Crystal & Symmetry & Functional & Hole mass [m_e] \\
\hline
In1 Mg2 N4 P1 & Pmn2$_{1}$ & ML-DFT-r2SCAN & 1.6 \\
K3HfV2O9 & P3m1 & ML-r2SCAN+U & 5 \\
Co1 Ga2 O6 Pt1 & Pbam & ML-DFT-r2SCAN & 6 \\
Cs2 K1 Rb1 S2 & P4mm & ML-DFT-r2SCAN & 2.5 \\
Al9 B1 Be1 O16 & R3m & ML-DFT-r2SCAN & 6 \\
Ca1 Cs1 F7 Zr1 & Cmcm & ML-DFT-r2SCAN & 16 \\
Zn(VO)$_{2}$(PO$_{4}$)$_{2}$·4H$_{2}$O & I4/m & ML-r2SCAN+U & 9 \\
As1 S1 Sb1 Se2 & P2$_{1}$/c & ML-r2SCAN+rVV10 & 1.0 \\
K1 Na7 Nb8 O24 & R3m & ML-r2SCAN+rVV10 & 3.2 \\
Eu1 F51 Fr21 Np7 & P$\bar{6}$ & ML-DFT-r2SCAN & 48 \\
As1 Cl3 P2 Sr6 & P1 & ML-r2SCAN+rVV10 & 3 \\
Ba1 O4 Zn1 & I$\bar{4}$2d & ML-DFT-r2SCAN & 4 \\
Ni3 O8 Sc2 Te4 Tl4 & P$\bar{1}$ & ML-r2SCAN+U & 0.8 \\
F4 H3 O1 Rh1 & P$\bar{1}$ & ML-r2SCAN+rVV10 & 8 \\
Bi1 Se3 Y1 & R3m & ML-r2SCAN+rVV10 & 0.7 \\
Ta4Si12P4S16Br5Cl15 & P-1 & ML-r2SCAN+rVV10 & 13 \\